Estimates for ideal, clean interfaces

We ran ML-r²SCAN+rVV10 on the ScB2 (11-20)/FeSi (100) interface (remark: this method failed a lab check: work of separation) and found that its interfacial work of separation is 3.62 J m-2.
When the TbHg (111)/Si (100) interface is calculated with ML-r²SCAN+rVV10 (remark: this method failed a lab check: work of separation), the interfacial work of separation is 2.74 J m-2.